Crystal & Functional & Remark & Hole barrier from the first layer into the second [eV] \\
\hline
junction between AlAsP (P fraction 0.3125) and In0.3125Al0.4375Ga0.25As0.75P0.25, (110) orientation, at the in-plane lattice constant of Zn0.5Mg0.5S & ML-HSE06+SOC & this method failed a lab check & -0.53 \\
In0.4375Ga0.5625As/Al0.5625Ga0.4375As0.8125Sb0.1875 on GaSb(001) & ML-HSE06+SOC & this method failed a lab check & 0.04 \\
junction between InGaSb (In fraction 0.125) and In0.5Al0.5As0.5Sb0.5, (110) orientation, at the in-plane lattice constant of GaSb & ML-HSE06+SOC & this method failed a lab check & 0.56 \\
junction between InGaAs (In fraction 0.5625) and Al0.375Ga0.625As0.125Sb0.875, (001) orientation, at the in-plane lattice constant of In0.5Al0.5As & ML-HSE06+SOC & this method failed a lab check & -0.59 \\
junction between HgS0.25Se0.375Te0.375 and InGaSb (In fraction 0.5), (001) orientation, at the in-plane lattice constant of GaSb & ML-HSE06+SOC & this method failed a lab check & -0.60 \\
junction between InGaAs (In fraction 0.1875) and GaSb, (001) orientation, at the in-plane lattice constant of InP & ML-HSE06+SOC & this method failed a lab check & -0.71 \\
Hg0.625Zn0.375Se0.0625Te0.9375/Cd0.6875Mg0.3125Te on ZnTe(001) & ML-HSE06+SOC & this method failed a lab check & 0.42 \\
Zn0.375Cd0.625Se/AlN on InP(001) & ML-HSE06+SOC & this method failed a lab check & 0.64 \\
junction between InGaAs (In fraction 0.4375) and In0.1875Al0.8125As0.4375P0.5625, (110) orientation, at the in-plane lattice constant of GaAs & ML-HSE06+SOC & this method failed a lab check & 0.88 \\
GaAs0.875Sb0.125/InAs0.6875P0.3125 on InP(001) & ML-HSE06+SOC & this method failed a lab check & 0.26 \\
junction between In0.8125Ga0.1875As0.0625P0.9375 and Al0.75Ga0.25As0.5625P0.4375, (110) orientation, at the in-plane lattice constant of In0.5Ga0.5P & ML-HSE06+SOC & this method failed a lab check & 0.28 \\
junction between InAsP (P fraction 0.8125) and ZnMgSe (Zn fraction 0.1875), (001) orientation, at the in-plane lattice constant of InAs & ML-HSE06+SOC & this method failed a lab check & 1.17 \\
junction between In0.375Al0.0625Ga0.5625As0.1875P0.0625Sb0.75 and In0.25Al0.75As0.625Sb0.375, (001) orientation, at the in-plane lattice constant of InP & ML-HSE06+SOC & this method failed a lab check & 0.68 \\
junction between Al0.6875Ga0.3125As0.5625Sb0.4375 and InAs, (110) orientation, at the in-plane lattice constant of AlP & ML-HSE06+SOC & this method failed a lab check & -0.07 \\
junction between Ge and Hg0.25Cd0.125Mg0.625S, (110) orientation, at the in-plane lattice constant of Ge & ML-HSE06+SOC & this method failed a lab check & 2.20 \\
Al0.875Ga0.125Sb/In0.875Al0.125As on In0.375Al0.625As(001) & ML-HSE06+SOC & this method failed a lab check & 0.51 \\
junction between In0.6875Al0.3125As0.0625Sb0.9375 and GaSb, (001) orientation, at the in-plane lattice constant of AlSb & ML-HSE06+SOC & this method failed a lab check & -0.04 \\
junction between InGaAs (In fraction 0.3125) and In0.5Al0.125Ga0.375As0.8125P0.1875, (001) orientation, at the in-plane lattice constant of InP & ML-HSE06+SOC & this method failed a lab check & 0.18 \\
junction between In0.125Al0.25Ga0.625As0.25P0.25Sb0.5 and AlGaSb (Al fraction 0.875), (001) orientation, at the in-plane lattice constant of InAs0.1875P0.8125 & ML-HSE06+SOC & this method failed a lab check & -0.21 \\
In0.375Ga0.625As0.125Sb0.875/Al0.6875Ga0.3125Sb on GaAs0.375Sb0.625(001) & ML-HSE06+SOC & this method failed a lab check & 0.33 \\
junction between SiGe (Ge fraction 0.4375) and GaAsSb (Sb fraction 0.5625), (110) orientation, at the in-plane lattice constant of Ge & ML-HSE06+SOC & this method failed a lab check & -0.51 \\
junction between GaAsSb (Sb fraction 0.9375) and CdSe, (001) orientation, at the in-plane lattice constant of AlAs0.375Sb0.625 & ML-HSE06+SOC & this method failed a lab check & 1.45 \\
junction between Zn0.125Cd0.875S0.125Se0.875 and InAlAs (In fraction 0.625), (001) orientation, at the in-plane lattice constant of AlSb & ML-HSE06+SOC & this method failed a lab check & -0.74 \\
junction between In0.5Ga0.5As0.9375Sb0.0625 and In0.25Ga0.75As0.375Sb0.625, (001) orientation, at the in-plane lattice constant of In0.75Al0.25As & ML-HSE06+SOC & this method failed a lab check & -0.38 \\